- Ag3IO5 (Cmcm, #63): ML-r2SCAN hydrostatic bulk modulus 79 GPa
- copper zinc fluoride CuZnF6 (R-3, #148): ML-r2SCAN hydrostatic bulk modulus 32 GPa
- ScSi3Ni4Rh4 (P4/mmm, #123): ML-r2SCAN hydrostatic bulk modulus 219 GPa
- La4N3S (P6_3/mmc, #194): ML-r2SCAN+rVV10 hydrostatic bulk modulus 109 GPa
- titanium zinc gallium nitride Ti4ZnGaN2 (P-6m2, #187): ML-r2SCAN hydrostatic bulk modulus 161 GPa
- CsNaPbCl6 (P312): ML-r2SCAN+rVV10 hydrostatic bulk modulus 14 GPa
- CH4NaO7P2Sm (P21/c): ML-r2SCAN+rVV10 hydrostatic bulk modulus 54 GPa
- titanium tin carbide Ti5Sn3C (P6_3/mcm, #193): ML-r2SCAN hydrostatic bulk modulus 123 GPa
- intermetallic Y6NiZn5 (Cmmm, #65): ML-r2SCAN hydrostatic bulk modulus 68 GPa
- Y2RuPd (P4/mmm): ML-r2SCAN hydrostatic bulk modulus 108 GPa
- Ca2TeO5 (C2/c): ML-r2SCAN hydrostatic bulk modulus 116 GPa
- tantalum chromium phosphide Ta2Cr3P4 (P2_1/c, #14): ML-r2SCAN hydrostatic bulk modulus 149 GPa